Estimates, from a fitted model

ML-estimated low-frequency dielectric constant
Mg$_{3}$SbBiO$_{3}$ = 18.1
MgNiV2O7 = 9.1
Sn$_{2}$SrBa$_{3}$O$_{6}$ = 17.8
Al$_{2}$Li$_{3}$O$_{6}$Pr = 12.2
DyO$_{3}$Sm = 21.4
GaVO$_{4}$ = 10.5
WHo$_{4}$Yb$_{6}$O$_{18}$ = 19.9
Li6O7Pt2 (space group C2/c) = 10.0
EuSb₂Cl₂O₁₁ = 8.0
DyRbC$_{4}$O$_{8}$ = 6.4
Cd$_{3}$H$_{14}$Se$_{3}$N$_{2}$O$_{16}$ = 6.6
ZnMnLu$_{2}$O$_{6}$ = 18.2
Na$_{3}$BrF$_{8}$ = 5.5
MnCoF$_{6}$ = 6.0
LiAl$_{0.8}$Co$_{0.2}$O$_{2}$ = 9.5
As$_{2}$O$_{7}$Pd$_{2}$ = 6.3